# Approximate values from a learned model (not first-principles results)

cubic BN(110)/PbSe(110) heterointerface, fit 3
functional: ML-r²SCAN+rVV10 with HSE06 band edges
valence-band edge of BN above that of PbSe: -2.63 eV

FeP₂(001)/Cu₂CdSiTe₄(103) heterointerface
functional: ML-r²SCAN+rVV10 with HSE06 band edges
valence-band edge of FeP₂ above that of Cu₂CdSiTe₄: -0.39 eV